{"compound": "Mo2LaKO8", "space_group": "P-3m1, No. 164", "system": "point defect Mo_i", "method": "ML-r²SCAN+rVV10 with HSE06 band edges", "remark": "further charges may be stable", "acceptor ionization energy (0/−) [eV]": 4.79}
{"compound": "SnCd2GeP4", "space_group": "I-4, No. 82", "system": "point defect Ga_Sn", "method": "ML-r²SCAN with HSE06 band edges", "remark": "further charges may be stable", "acceptor ionization energy (0/−) [eV]": 0.01}
{"compound": "SiSeS", "space_group": "Cmmm, No. 65", "system": "point defect P_Si", "method": "ML-r²SCAN+rVV10 with HSE06 band edges", "remark": "further charges may be stable", "acceptor ionization energy (0/−) [eV]": 1.86}
{"compound": "NbAg3S4", "space_group": "P-43m, No. 215", "system": "point defect I_S", "method": "ML-r²SCAN+rVV10 with HSE06 band edges", "remark": "further charges may be stable", "acceptor ionization energy (0/−) [eV]": 2.09}